Machine-learning estimates for real and hypothetical materials

ML-r2SCAN meta-GGA gives monoclinic AlZn₁₁Ga₁₁Cu₂Si (C2/m) an interband part of Im ε(ω) at a photon energy of 2 eV of 32. ML-r2SCAN meta-GGA gives orthorhombic Zr₃TiC (Cmcm) an interband part of Im ε(ω) at a photon energy of 2 eV of 19. ML-r2SCAN meta-GGA gives Co6Ni4Ge5 (Im-3) an interband part of Im ε(ω) at a photon energy of 2 eV of 19. ML-r2SCAN meta-GGA predicts that hexagonal Rh₆ZnAs₄ (P6̄m2) has an interband part of Im ε(ω) at a photon energy of 2 eV of 20. ML-r2SCAN meta-GGA gives orthorhombic ZrAl₅ (Cmmm) an interband part of Im ε(ω) at a photon energy of 2 eV of 30. ML-r2SCAN meta-GGA gives tetragonal Y₂Ir₄AlGe₃ (P4̄m2) an interband part of Im ε(ω) at a photon energy of 2 eV of 16. ML-r2SCAN meta-GGA gives orthorhombic Sr₂Ni (Pnma) an interband part of Im ε(ω) at a photon energy of 2 eV of 12. ML-r2SCAN meta-GGA gives Ba5Pd6Cu (C2/m) an interband part of Im ε(ω) at a photon energy of 2 eV of 12. ML-r2SCAN meta-GGA predicts that tetragonal Ga₄Ru₅Bi (P4/mmm) has an interband part of Im ε(ω) at a photon energy of 2 eV of 13. ML-r2SCAN meta-GGA predicts that La6BiAs2O3 (C2/m) has an interband part of Im ε(ω) at a photon energy of 2 eV of 3.8. ML-r2SCAN meta-GGA gives V14RhSn (Cmmm) an interband part of Im ε(ω) at a photon energy of 2 eV of 24. ML-r2SCAN meta-GGA gives tetragonal Mg₄PtMn₃ (P4/mmm) an interband part of Im ε(ω) at a photon energy of 2 eV of 16. ML-r2SCAN meta-GGA gives monoclinic Cu₅Au₅Sn₂ (C2/m) an interband part of Im ε(ω) at a photon energy of 2 eV of 12. ML-r2SCAN meta-GGA gives rhombohedral SrPtNi₂ (R3m) an interband part of Im ε(ω) at a photon energy of 2 eV of 13. ML-r2SCAN meta-GGA gives tetragonal Sr₂Pt₃ZnGa₄ (P4̄m2) an interband part of Im ε(ω) at a photon energy of 2 eV of 15. ML-r2SCAN meta-GGA predicts that rhombohedral Ca₃Ta₃NaN₈ (R3̄m) has an interband part of Im ε(ω) at a photon energy of 2 eV of 2.4.